Estimates for ideal, clean interfaces

According to estimated r²SCAN+rVV10, Pbam Y4C5(010) on Pnma CaH2(100) (remark: this method failed a lab check: work of separation) has an interface separation energy of 1.89 J m-2.
At the estimated r²SCAN+rVV10 level, Zr3Si(100) with an YMg(110) overlayer shows an interface separation energy of 2.52 J m-2.
At the estimated r²SCAN+rVV10 level, the Sc2Si2O7(110) (thortveitite type)/V(110) interface (remark: this method failed a lab check: a work of adhesion's change between two substrates) shows a work of interfacial separation per unit area of 1.71 J m-2.
At the estimated r²SCAN+rVV10 level, the Al2O3(0001) (corundum structure)/Al3Sc(111) interface (remark: this method failed a lab check: a work of adhesion's change between two substrates) shows a work of interfacial separation per unit area of 1.15 J m-2.
According to estimated r²SCAN+rVV10, MgSe2(100) with a NiF2(100) overlayer has an interface separation energy of 0.8 J m-2.
At the estimated r²SCAN+rVV10 level, NdZn(110) with a BaPd(010) overlayer shows an interface separation energy of 1.12 J m-2.
According to estimated r²SCAN+rVV10, Al(111) with an YCo5(0001) overlayer has an interface separation energy of 4.76 J m-2.
At the estimated r²SCAN+rVV10 level, Nd2S3(101) with a Bi2O2Se(103) overlayer shows an interface separation energy of 0.79 J m-2.
At the estimated r²SCAN+rVV10 level, PbSb2O6(10-11) with an InGaN2(110) [wurtzite (10-10)] overlayer shows an interface separation energy of 1.24 J m-2.
According to estimated r²SCAN+rVV10, PrMg2(110) with a TaSe3(001) overlayer has an interface separation energy of 2.08 J m-2.
At the estimated r²SCAN+rVV10 level, LuIr2(111) with a Tm(10-10) overlayer shows an interface separation energy of 4.33 J m-2.
At the estimated r²SCAN+rVV10 level, TiN(100) with a TbHg(100) overlayer shows an interface separation energy of 2.11 J m-2.
At the estimated r²SCAN+rVV10 level, La2TiO5(100) with a ThO2(110) overlayer shows an interface separation energy of 1.65 J m-2.
According to estimated r²SCAN+rVV10, Ca4As2O(001) with a Ru(0001) overlayer (remark: this method failed a lab check: work of separation) has an interface separation energy of 1.68 J m-2.
At the estimated r²SCAN+rVV10 level, Rh(111) on MgGa2O4(001) (spinel structure) (remark: this method failed a lab check: a work of adhesion's change between two substrates) shows a work of interfacial separation per unit area of 1.18 J m-2.
At the estimated r²SCAN+rVV10 level, Ge4As2Te7(0001) with a Nb3Si2(110) overlayer (remark: this method failed a lab check: work of separation) shows an interface separation energy of 1.65 J m-2.
According to estimated r²SCAN+rVV10, Fm-3m KF(100) on Fm-3m BaO(100) has an interface separation energy of 0.74 J m-2.
According to estimated r²SCAN+rVV10, Pnma MoO3(100) on P4/nmm WO3(001) has an interface separation energy of 0.33 J m-2.
At the estimated r²SCAN+rVV10 level, Ag(110) with a Fe3Al2Si4(021) overlayer shows an interface separation energy of 2.13 J m-2.
According to estimated r²SCAN+rVV10, HfTe2(0001) with a Nb3B2(100) overlayer has an interface separation energy of 1.51 J m-2.
At the estimated r²SCAN+rVV10 level, Pb(001) on Sr-ended SrHfO3(010) (orthorhombic perovskite structure) (remark: this method failed a lab check: a work of adhesion's change between two substrates) shows a work of interfacial separation per unit area of 0.6 J m-2.
At the estimated r²SCAN+rVV10 level, Ba3As2O8(0001) with a NdGa2(0001) overlayer (remark: this method failed a lab check: work of separation) shows an interface separation energy of 0.84 J m-2.
At the estimated r²SCAN+rVV10 level, InSe(0001) (P-6m2) with a ScTe(10-10) overlayer (remark: this method failed a lab check: work of separation) shows an interface separation energy of 0.17 J m-2.
According to estimated r²SCAN+rVV10, SrHBr(001) with a Ni3B(010) overlayer (remark: this method failed a lab check: work of separation) has an interface separation energy of 0.73 J m-2.